{"compound": "WNpS6", "space_group": "Pm", "method": "ML-r2SCAN and r2SCAN+rVV10", "static relative permittivity": 11.6}
{"compound": "SrIrF6", "space_group": "R-3", "method": "ML-r2SCAN and HSE06", "static relative permittivity": 5.37}
{"compound": "Sr2MgRhO5", "space_group": "Cmc21", "method": "ML-HSE06", "static relative permittivity": 15.6}
{"compound": "ZrLu2O5", "space_group": "P1, No. 1", "method": "ML-r²SCAN", "static relative permittivity": 14.4}
{"compound": "CrAg3F12", "space_group": "P-1, No. 2", "method": "ML-PBEsol+U", "static relative permittivity": 7.9}
{"compound": "ZnPrSbO", "space_group": "P4/nmm, No. 129", "method": "ML-r²SCAN", "static relative permittivity": 24.0}
{"compound": "Ba2Cs3H7", "space_group": "I4/mmm, No. 139", "method": "ML-r²SCAN", "static relative permittivity": 11.0}
{"compound": "FeZrK3Si3O11", "space_group": "P1, No. 1", "method": "ML-r²SCAN", "static relative permittivity": 8.5}
{"compound": "anti-K2NiF4-type K4OBr2", "method": "ML-r²SCAN", "static relative permittivity": 9.4}
{"compound": "Sr3LiSbO6", "space_group": "R-3c, No. 167", "method": "ML-r²SCAN", "static relative permittivity": 14.5}
{"compound": "NiV6Mg2Ce2O21", "space_group": "P42, No. 77", "method": "ML-r2SCAN+U", "static relative permittivity": 12.4}
{"compound": "Sn2Cu2O5", "space_group": "P-1, No. 2", "method": "ML-r²SCAN", "static relative permittivity": 11.3}
{"compound": "HoNaSiO4", "space_group": "Pnma, No. 62", "method": "ML-r²SCAN", "static relative permittivity": 8.2}
{"compound": "Ba4Sn3O10", "space_group": "Cmce", "method": "ML-r²SCAN", "static relative permittivity": 21.4}
{"compound": "MoTiFeO6", "space_group": "P42nm, No. 102", "method": "ML-r2SCAN+U and HSE06", "static relative permittivity": 78}
{"compound": "Na8P8O24·6H2O", "space_group": "P-1, No. 2", "method": "ML-HSE06", "static relative permittivity": 5.54}
{"compound": "Cr8Ni3BaO16", "space_group": "P-4m2, No. 115", "method": "ML-r2SCAN+U, with HSE06's ε∞", "static relative permittivity": 11.5}
{"compound": "Ag2BiGaS4", "space_group": "I-4", "method": "ML-r²SCAN", "static relative permittivity": 14.2}
{"compound": "V2TiO7", "space_group": "R-3, No. 148", "method": "ML-r2SCAN+U", "static relative permittivity": 35.8}
{"compound": "U2RbKSb2O12", "space_group": "P41, No. 76", "method": "ML-r²SCAN", "static relative permittivity": 13.5}
{"compound": "FrGeS3", "space_group": "P-31m, No. 162", "method": "ML-r2SCAN and r2SCAN+rVV10", "static relative permittivity": 7.2}
{"compound": "Be3HgO4", "space_group": "P2/m, No. 10", "method": "ML-r2SCAN and r2SCAN+rVV10", "static relative permittivity": 9.9}
{"compound": "CdGeAsP", "space_group": "I212121, No. 24", "method": "ML-r2SCAN and r2SCAN+rVV10", "static relative permittivity": 14.7}
{"compound": "Au2BeO4", "space_group": "I41/a, No. 88", "method": "ML-B3LYP", "static relative permittivity": 8.9}
{"compound": "BiRaO3", "space_group": "R3, No. 146", "method": "ML-r²SCAN", "static relative permittivity": 25.7}
{"compound": "Li3BiO3", "space_group": "C2/m", "method": "ML-r2SCANh", "static relative permittivity": 10.0}
{"compound": "BaAs2", "space_group": "Pc, No. 7", "method": "ML-r2SCAN and r2SCAN+rVV10", "static relative permittivity": 20.6}
{"compound": "Nb2Al24O41", "space_group": "P222, No. 16", "method": "ML-r²SCAN", "static relative permittivity": 10.6}
{"compound": "LiBaB3S6", "space_group": "Cc", "method": "ML-r²SCAN", "static relative permittivity": 7.0}
{"compound": "KCuHfS3", "space_group": "Cmcm", "method": "ML-r²SCAN", "static relative permittivity": 30.2}
{"compound": "MnCa2SbO6", "space_group": "C2/m, No. 12", "method": "ML-r2SCAN+U and HSE06", "static relative permittivity": 15.8}
{"compound": "Cr2MnBaO6", "space_group": "R3, No. 146", "method": "ML-r2SCAN+U and HSE06", "static relative permittivity": 15.4}